Ag6P3H9C5N10O3 in P-1, #2 by ML-r2SCAN+rVV10 -> hole effective mass 2.9 m₀
ordered W0.875Mo0.125S2 in P-6m2, #187, S-on-Mo antisite by ML-HSE06 (remark: further charges may be stable) -> (+/0) charge transition level above the VBM 0.1 eV
amorphous Si23Se77 by ML-r2SCAN+D3 (remark: a learned potential made the glass) -> energy of formation -0.2 eV per atom
Rh4Ir3Al in I4/mmm, #139 by ML-r2SCAN, from the Fermi surface -> mean plasma energy ħω_p 4.7 eV